A fitted model's guesses (not simulated directly):

- monolayer PdS2 on Re(0001): ML-r²SCAN+rVV10 unrelaxed work of separation 3.5 J/m²
- RuAl(110)/ZrS3 monolayer contact: ML-r²SCAN+rVV10 unrelaxed work of separation 3.3 J/m²
- Td-MoTe2/MoSi2N4 monolayer contact: ML-r²SCAN+rVV10 unrelaxed work of separation 0.3 J/m²
- Re(0001)/GeSe monolayer contact: ML-r²SCAN+rVV10 unrelaxed work of separation 2.7 J/m²
- Cu3Au(111)/h-BN monolayer contact: ML-r²SCAN+rVV10 unrelaxed work of separation 0.4 J/m²
- Sb(01-12)/ZrS2 monolayer contact: ML-r²SCAN+rVV10 unrelaxed work of separation 0.4 J/m²
- Zn(0001)/Bi2Se3 monolayer contact: ML-r²SCAN+rVV10 unrelaxed work of separation 0.4 J/m²
- monolayer BiOBr on TaN(110): ML-r²SCAN+rVV10 unrelaxed work of separation 1.6 J/m²